According to ML-r2SCAN+rVV10, PtSi(100) [Pnma]/Cs$_2$PbCl$_6$(111) [Fm-3m] (remark: this method failed a lab check) has a W$_{sep}$ of 1.2 J/m2.
At the ML-DFT (r2SCAN) level, AlPSe$_4$(110) in I-4 (from the bulk band edges) shows an E$_{vac}$ − E$_{VBM}$ of 6.4 eV.